Rough figures, taken from calculations and perturbed at random.

For a defect pair of zirconium-site titanium and zirconium-site strontium (Ti(Zr)–Sr(Zr)) in monoclinic zirconium dioxide (remark: the host may rearrange around Sr_Zr–Ti_Zr(0); the host may rearrange around Sr_Zr(0)), we find the approximate HSE06 binding energy (positive if they attract) (between neutral defects) to be 0.6 eV.
In the approximate HSE06 description of a defect pair of silicon-site antimony and germanium-site boron (Sb(Si)–B(Ge)) in zincblende SiGe (an ordered alloy), the binding energy (positive if they attract) (between neutral defects) is 1.1 eV.
In the approximate HSE06 description of F on S's site next to interstitial H in 2H-MoS2 (P63/mmc), the binding energy (positive if they attract) (between neutral defects) is about 1.07 eV.
The approximate HSE06 result for the binding energy (positive if they attract) (between neutral defects) of a defect pair of aluminum-site hafnium and oxygen-site chlorine (Hf(Al)–Cl(O)) in α-aluminum oxide (R-3c) (remark: Cl_O–Hf_Al(0) has rearranged away from the named sites; the host may rearrange around Cl_O–Hf_Al(0)) is about 2.5 eV.
Approximate HSE06 puts the binding energy (positive if they attract) (between neutral defects) for S on O's site next to Zr on Hf's site in monoclinic HfO2 (P21/c) at 0.26 eV.
Method: approximate HSE06; property: binding energy (positive if they attract) (between neutral defects); structure: C on S's site next to Ti on Mo's site in 2H-MoS2 (P63/mmc); value: 0.0 eV.
In this work, the binding energy (positive if they attract) (between neutral defects) for a defect pair of gallium-site silicon and oxygen-site nitrogen (Si(Ga)–N(O)) in IGZO (InGaZnO4) (P2/m, an ordered alloy) at the approximate HSE06 level is 1.41 eV.
Q: What is the approximate HSE06 binding energy (positive if they attract) (between neutral defects) for a defect pair of zirconium-site hafnium and oxygen-site chlorine (Hf(Zr)–Cl(O)) in baddeleyite (zirconium dioxide)? A: about -0.23 eV.
The short answer is that the approximate HSE06 binding energy (positive if they attract) (between neutral defects) for a defect pair of hydrogen in an interstitial position and palladium on a lattice site (H(i)–Pd(Si)) in silicon (Si) is about 1.68 eV.
Note that the approximate HSE06 binding energy (positive if they attract) (between neutral defects) for a defect pair of sulfur-site oxygen and sulfur-site chlorine (O(S)–Cl(S)) in 2H-tungsten disulphide is about 0.33 eV.
Going by approximate HSE06, the binding energy (positive if they attract) (between neutral defects) for a defect pair of silicon on a lattice site and nitrogen on a lattice site (Si(Ge)–N(Ge)) in germanium (Ge) should be about 0.4 eV.
Property: binding energy (positive if they attract) (between neutral defects); system: Mg on In's site next to a vacancy of In in bixbyite In2O3 (Ia-3); approximate HSE06 value: about 1.18 eV.
For a defect pair of silicon-site hafnium and silicon-site hafnium (Hf(Si)–Hf(Si)) in beta-silicon nitride, the binding energy (positive if they attract) (between neutral defects) expected from approximate HSE06 is -0.46 eV.
Checked the approximate HSE06 binding energy (positive if they attract) (between neutral defects) for a defect pair of a native oxygen interstitial and hydrogen in an interstitial position (O(i)–H(i)) in α-aluminum oxide (R-3c) and got 2.5 eV.
Turning to a defect pair of indium-site zinc and indium-site germanium (Zn(In)–Ge(In)) in cubic indium(III) oxide, the approximate HSE06 binding energy (positive if they attract) (between neutral defects) amounts to 2.47 eV.
With exchange and correlation described by approximate HSE06, the binding energy (positive if they attract) (between neutral defects) for a defect pair of oxygen-site carbon and gallium-site aluminum (C(O)–Al(Ga)) in beta-gallium(III) oxide is -1.33 eV.
The approximate HSE06 functional places the binding energy (positive if they attract) (between neutral defects) for a defect pair of fluorine in an interstitial position and carbon-site oxygen (F(i)–O(C)) in 4H-silicon carbide (P63mc) at 4.89 eV.
Estimated binding energy (positive if they attract) (between neutral defects) for a defect pair of arsenic-site tellurium and arsenic-site sulfur (Te(As)–S(As)) in gallium(III) arsenide (GaAs) (remark: the host may rearrange around S_As–Te_As(0)) (approximate HSE06): about 0.01 eV.
